Values estimated by a neural network for possibly hypothetical materials (not first-principles results):

Crystal	Symmetry	Method	Bulk modulus [GPa]
As3 Bi1 C28 Hf35 Sb10 Tl1	R3, #146	ML-r²SCAN	86
Al7 As5 O23	C2, #5	ML-r²SCAN	37
C12 Ge5 Mg4 Mo2 Sc4 Ta4	R3m, #160	ML-r²SCAN	165
Au1 Cu1 Si1 Sn1 Y2	P1, #1	ML-r²SCAN	93
calcium magnesium lead sulfide Ca3Mg3Pb2S8	Pm-3m, #221	ML-r²SCAN+rVV10	67
KY4Ge5	Cmcm	ML-r²SCAN	53
lanthanum gallium nitride La2GaN	Cmmm, #65	ML-r²SCAN	69
wurtz-kesterite Ag2CdSnS4	-	ML-r²SCAN+rVV10	58